Approximate values: calculated results with some random noise added.

For the Schottky barrier Φ_p of a film of tetragonal NbGa3(001) on monoclinic boron carbide (010) (remark: this method failed a lab check: a barrier's change between two metals on one substrate), approximate r2SCAN+rVV10 with HSE06 band edges yields 1.59 eV.
We consider Cr3Zr on amorphous Al2O3 (remark: a learned potential made the glass; doubtful), for which the approximate r2SCAN with HSE06 band edges Schottky barrier Φ_p is 4.64 eV.
According to approximate r2SCAN+rVV10 with HSE06 band edges, the Schottky barrier Φ_p for a film of cubic aluminum(111) on monoclinic SrBi2O4(100) (remark: this method failed a lab check: a barrier's change between two metals on one substrate) equals 2.7 eV.
If you need the Schottky barrier Φ_p for YIn3 on CdZnTe2(001) (remark: this method failed its lab check), approximate r2SCAN with HSE06 band edges gives 1.20 eV.
In the approximate r2SCAN with HSE06 band edges description of a film of GaPt on amorphous zirconia (remark: a learned potential made the glass; doubtful), the Schottky barrier Φ_p is 3.7 eV.
For Zr2Ga in contact with zinc oxide (0001) (remark: this method failed its lab check), the approximate r2SCAN with HSE06 band edges Schottky barrier Φ_p is about 2.50 eV.
The Schottky barrier Φ_p obtained with approximate r2SCAN+rVV10 with HSE06 band edges for a film of monoclinic Ni3Sn4(100) on silica(101) (P41212) (remark: this method failed a lab check: a barrier's change between two metals on one substrate) is 3.78 eV.
Result for hafnium dihydride in contact with β-Ga2O3(010) (remark: this method failed its lab check), approximate r2SCAN with HSE06 band edges level, Schottky barrier Φ_p: about 3.94 eV.
For the Schottky barrier Φ_p of CuAl in contact with germanium(110) (remark: this method failed its lab check), approximate r2SCAN with HSE06 band edges yields 0.4 eV.
With the approximate r2SCAN with HSE06 band edges functional, the Schottky barrier Φ_p for cobalt monosilicide in contact with SiGe(100) works out to -0.1 eV.
Question: For Pt7Cu in contact with 6H-SiC(0001) (remark: this method failed its lab check), what is the Schottky barrier Φ_p in approximate r2SCAN with HSE06 band edges? Answer: 1.31 eV.
